Approximate values from a learned model for real and hypothetical materials (not first-principles results)

According to ML-r2SCAN+rVV10, KTbS2 in I-4m2, No. 119 (remark: without LO-TO splitting) has a highest-frequency Γ mode without LO–TO splitting of 267 cm^-1.

According to ML-r2SCAN, YBi2O4Br in P4/mmm, No. 123 (remark: without LO-TO splitting) has a highest-frequency Γ mode without LO–TO splitting of 538 cm^-1.

According to ML-r2SCAN+rVV10, CsYBeTe3 in Cmcm, No. 63 (remark: without LO-TO splitting) has a highest-frequency Γ mode without LO–TO splitting of 441 cm^-1.

At the ML-r2SCAN+rVV10 level, SrGe2P2 in R-3m, No. 166 (remark: without LO-TO splitting) shows a highest-frequency Γ mode without LO–TO splitting of 323 cm^-1.